Surrogate-model predictions for real and hypothetical materials:

Task: estimate the ML-r2SCAN with HSE06 band edges result for a missing Y atom (v(Y)) in Ga3YN4 [Cm] (remark: further charges may be stable).
Answer: E(0/−) - E_VBM 1.92 eV